These calculated values have been blurred a little, so none is exact

| crystal | symmetry | system | method | remark | result |
|---|---|---|---|---|---|
| zinc-blende InP | - | one P atom in place of a host In atom and a single Zn atom replacing In on neighbouring sites | approximate HSE06 | - | thermodynamic charge transition level (+1/0) from the valence band 0.89 eV |
| alpha-Ge | - | nearest-neighbour configuration of the F_i defect and one In atom in place of a host Ge atom | approximate HSE06 | - | transition level above valence band (0/-2) 0.3 eV |
| α-Al2O3 | - | C on O's site next to Hf on Al's site | approximate HSE06 | C_O–Hf_Al(+4) may not be converged; the host may rearrange around C_O–Hf_Al(+4) | (+4/+3) level measured from the valence band maximum 2.03 eV |
| AlN | - | Li interstitial carrying total charge +1, wurtzite | approximate r2SCAN | - | rate-limiting migration barrier (along [0 0 1]) 1.49 eV |
| diamond (C) | - | extra, interstitial H atom beside a missing C atom | approximate HSE06 | - | defect-pair binding energy for v_C(-1) + H_i(-1) → v_C–H_i(-2) 5.81 eV |
| GaN | P63mc | Ta in interstitial configuration with charge +2, wurtzite, unpaired electrons: 1 | approximate r2SCAN | - | energy barrier for diffusion (excluding formation) (within the (0 0 1) plane) 0.48 eV |
| diamond cubic Si | Fd-3m | Ga_Si substitutional defect adjacent to C at an interstitial site | approximate HSE06 | the host may rearrange around Ga_Si–C_i(+1) | +1/0 thermodynamic level (from VBM) 0.13 eV |
| Ga2O3 | - | N(i) carrying total charge +3, β-phase | approximate r2SCAN | - | rate-limiting migration barrier (along [0 1 0]) 0.86 eV |
| La2O3 | P-3m1 | S migration by the vacancy mechanism, hexagonal, on O's site, paired with a vacancy of O, charge 0 | approximate HSE06 | At the highest saddle the closed shell isn't the lowest electronic state; In r2SCAN a state with 2 unpaired electrons is lower at the lowest form or the saddle, and no path was calculated in it | migration energy (within the (0 0 1) plane) 3.51 eV |
| 4H-SiC | - | 1NN complex of N at a site normally held by C with a single As atom replacing Si | approximate HSE06 | - | thermodynamic +2/+1 level above the valence band 1.83 eV |
| Y2O3 | - | Cu in interstitial configuration with charge +1, bixbyite | approximate HSE06 | The test that the top is a first-order saddle didn't settle | migration barrier (in all three dimensions) 0.75 eV |
| crystalline InGaZnO4, with Ga and Zn ordered in rows | - | nearest-neighbor pair of lithium in place of one zinc atom and lithium at a zinc site | approximate HSE06 | the host may rearrange around Li_Zn–Li_Zn(0) | charge-neutral pair binding energy 0.17 eV |
| Sc2O3 | - | diffusing Hf interstitials in charge state +2, bixbyite, unpaired electrons: 2 | approximate HSE06 | - | hopping barrier for long-range diffusion (in all three dimensions) 2.43 eV |
| zinc-blende GaP | - | Te_P-V_P complex | approximate HSE06 | Te_P–v_P can rearrange into a lower defect; v_P can rearrange into a lower defect | binding energy associated with Te_P(+1) + v_P(+1) → Te_P–v_P(+2) 0.46 eV |
| monoclinic HfO2 | P21/c | N at a site normally held by O next to Si substituting for Hf | approximate HSE06 | - | E_B (neutral) 1.21 eV |
| ZrO2 | - | +2 state of mobile interstitial Ca, monoclinic | approximate HSE06 | - | migration enthalpy (within the (-1 0 2) plane) 2.06 eV |
| zircon, ZrSiO4 | - | nearest-neighbor pair of the oxygen vacancy and phosphorus at a silicon site | approximate HSE06 | - | binding energy (positive if they attract) (Fermi level at mid-gap) 0.52 eV |
| beta-Si3N4 | P63/m | Al at a site normally held by Si paired with interstitial H at nearest-neighbour distance | approximate HSE06 | - | binding energy (attraction positive) for Al_Si(-1) + H_i(-1) → Al_Si–H_i(-2) -0.16 eV |
| tetragonal rutile SnO2 | - | complex of an Al atom occupying a Sn site and a Ga_Sn substitution | approximate HSE06 | the host may rearrange around Al_Sn–Ga_Sn(0) | neutral binding energy 0.9 eV |
| MgO | - | mobile interstitial S in charge state +2, rock-salt | approximate r2SCAN | - | long-range migration barrier (within the (1 1 1) plane) 0.63 eV |
| hafnon (HfSiO4) | - | one H atom in an interstitial position and the O monovacancy side by side | approximate HSE06 | the atom fills the vacancy | energy lowering upon pairing, v_O(0) + H_i(+1) → v_O–H_i(+1) 2.26 eV |
| cuprite Cu2O | - | nearest-neighbor pair of a missing Cu atom and a vacancy on the Cu site | approximate HSE06 | the host may rearrange around v_Cu–v_Cu(-1) | 0/-1 level relative to the VBM 0.44 eV |
| bulk 2H-WSe2 | - | N in place of one Se atom next to O on the Se site | approximate HSE06 | N_Se–O_Se(+1) has its parts in two layers; at or just beyond a band edge in HSE06 | E(+1/0) − E_VBM -0.19 eV |
| HfZrO4 | Pc | La_Hf-Ti_Hf pair, an ordered alloy | approximate HSE06 | - | ε(-1/-2) − E_V 3.92 eV |
| zincite (ZnO) | - | Mg on Zn's site next to interstitial Li | approximate HSE06 | - | binding energy (attraction positive) for Mg_Zn(0) + Li_i(+1) → Mg_Zn–Li_i(+1) 0 eV |
| orthorhombic Si2N2O | - | Al_Si substitutional defect immediately neighbouring the H interstitial | approximate HSE06 | - | complex binding energy with E_F at the conduction band's bottom -0.78 eV |
| quartz (SiO2) | P3221 | Hf at a site normally held by Si immediately neighbouring a single H interstitial | approximate HSE06 | - | binding energy (positive if they attract) (between neutral defects) 0.33 eV |
| tetragonal SrTiO3 | - | vacancy on the O site beside Na replacing a Sr atom | approximate HSE06 | sensitive to the host's soft mode; the perfect host can distort, which the reference lacks | neutral binding energy 3.43 eV |
| rutile GeO2 | - | As on the Ge sublattice with a vacancy left by a missing Ge atom as its nearest neighbour | approximate HSE06 | the host may rearrange around As_Ge–v_Ge(0); As_Ge–v_Ge can rearrange into a lower defect; the host may rearrange around v_Ge(-1); v_Ge can rearrange into a lower defect | binding energy of the complex formed via As_Ge(+1) + v_Ge(-1) → As_Ge–v_Ge(0) 0.85 eV |
| SnO | - | C(i)^-2, tetragonal | approximate HSE06 | In r2SCAN a form with the displaced host atom further from the guest, or the host further rearranged, lies up to 0.8 eV below the lowest compact form | migration barrier (within the (0 0 1) plane) 0.82 eV |